Estimated by a model fitted to DFT

compound	method	remark	work of separation [J/m²]
P-4m2 AlInP2(112) [zincblende (110)] on P21/c Ca3WO6(10-1)	ML-estimated r²SCAN+rVV10	-	1.51
ZnO(11-20)/Rb2PtC2(10-10) interface	ML-estimated r²SCAN+rVV10	-	0.66
Sr(10-11)/ThRh3(100) interface	ML-estimated r²SCAN+rVV10	-	2.82
AgGaS2(110)/KErS2(0001) interface	ML-estimated r²SCAN+rVV10	-	0.31
YP(100)/BaMoO4(001) interface	ML-estimated r²SCAN+rVV10	this method failed a lab check: work of separation	1.05
ZrSi2(010)/Ir3Si(001) interface	ML-estimated r²SCAN+rVV10	-	6.08
Re(10-10)/Hf(10-11) interface	ML-estimated r²SCAN+rVV10	-	5.11
Pt(111)/Ba3Nb2O8(0001) interface	ML-estimated r²SCAN+rVV10	this method failed a lab check: work of separation	0.57